# Surrogate-model predictions for real and hypothetical materials (not first-principles results)

Q: What does ML-r²SCAN give for Pd2Co [P63/mmc]?
A: The minimum plasma frequency is 4.46 eV.